Surrogate-model predictions

Q: What does ML-predicted r²SCAN+rVV10 give for ZrNi₃ (10-10) (P6₃/mmc) covered by Cu₃Al (021) (Pmmn)?
A: The work of separation per unit area is 4.18 J/m².